Output of a DFT surrogate for materials that may not exist (not simulated directly).

TiNb₃Mg₂C₂ [P3m1, no. 156]; ML-r²SCAN; resistivity times mean free path: 21 ×10⁻¹⁶ Ω m²
FeNH [P21/c]; ML-r²SCAN; highest longitudinal phonon frequency at gamma: 3024 cm-1
Sc₈Sn₂C₃Mg₃ [P1̄, no. 2]; ML-r²SCAN; predicted band gap with spin-orbit coupling: 0.0 eV
Ba₃Ir₂PdIn₃ [P6̄2m, no. 189]; ML-r²SCAN; mean interband ε2 from 800 to 2500 nm: 33
AgSb₂RhO₆ [R3, no. 146], at 300 K; ML-r²SCAN; lattice thermal diffusivity: 1.0 mm²/s
ZrTi8Zn5Pd7Rh3 [Cmmm]; ML-r²SCAN; Young's modulus: 147 GPa
BiNbO₄ (210) surface [Pnc2, no. 30], from the bulk band edges; ML-HSE; electron affinity: 3.4 eV
Zr7Zn15AmMoO48 [P1]; ML-r²SCAN; density: 5.7 g/cm³